Every entry in this file is a machine-learned estimate of what the listed functional would return, not a calculated or measured result. Some random noise has been added.

For the neutral-interstitial binding energy of the vacancy-centred Zn3V cluster in Si (Fd-3m) with interstitial Nb attached, ML-estimated HSE06 yields 2.2 eV.
This section concerns Sc occupying one Ge site next to Mg at a site normally held by Ge in SiGe (F-43m), whose pairing energy (isolated neutral defects minus neutral pair, positive if bound) in ML-estimated HSE06 is about 0.7 eV.
Estimated relaxed work of separation (impurity left on the energetically preferred surface) for an interface holding S at a dose of 6.9e14 cm^-2 between Ni(111) and SrMoO4(001) (scheelite structure) (remark: this method failed a lab check: a work of adhesion's change between two substrates) (ML-estimated r2SCAN+rVV10): about 0.2 J/m².
Within ML-estimated r2SCAN+rVV10, the relaxed separation work for Nb(110)/rock salt-type TiN(110) with an amount of S equivalent to 2/3 ML between film and substrate (remark: this method has passed no lab check, and failed one on pairs that react) comes to 2.2 J/m².
If ML-estimated r2SCAN is used for Y5Sn3 on Si(001) with interstitial Cr at the interface (remark: an idealized interface), the resulting interface segregation energy is -2.1 eV.
This section concerns Ge (Fd-3m) containing the Ag_i defect and As at a site normally held by Ge as nearest neighbours, whose binding energy (drop in energy from two distant neutral defects to one neutral pair) in ML-estimated HSE06 is about 0.4 eV.
ML-estimated r2SCAN+rVV10 predicts the relaxed work of adhesion for the In(101)/aluminium diboride-type MgB2(10-11) junction incorporating 8.9 atoms of N per square nanometre (remark: this method has passed no lab check, and failed one on pairs that react) to be 0.50 J/m2.
Estimated solute segregation energy (energy with the dopant at its preferred interface site less that with it in the semiconductor) for the BaGe6/Si(001) heterointerface hosting interstitial Cu (remark: an idealized interface) (ML-estimated r2SCAN): about -1.7 eV.
For substitutional Bi on the N site paired with Sr at a site normally held by Ga at nearest-neighbour distance in wurtzite GaN, the neutral-pair binding energy at the ML-estimated HSE06 level of theory is about 0.8 eV.
In this work, the interstitial binding energy (relative to the existing neutral cluster and a distant neutral interstitial, positive if bound) for an interstitial Cr atom bound to a vacancy with four Zn on neighbouring lattice sites in germanium at the ML-estimated HSE06 level is 2.1 eV.
Applied to Al2O3(11-20) (corundum structure) covered first with 2.8 H atoms per square nanometre and then with Cu(001) (remark: this method failed a lab check: a work of adhesion's change between two substrates), ML-estimated r2SCAN+rVV10 gives the relaxed adhesion energy (work per area to split the interface, minimized over which surface keeps the impurity) as about 1.4 J/m².
If ML-estimated r2SCAN is used for the Ir(111)/M′-fergusonite-type YTaO4(010) junction incorporating 0.46 ML of H (remark: not checked against measurements), the resulting impurity-modified work of separation is 0.29 J/m².
We report the ML-estimated r2SCAN work of separation for NiAl(110) deposited over 11.8 atoms/nm² of P on N-ended Ta2N(-12-11) (ε-Fe2N structure) (remark: not checked against measurements) as 1.87 J/m².
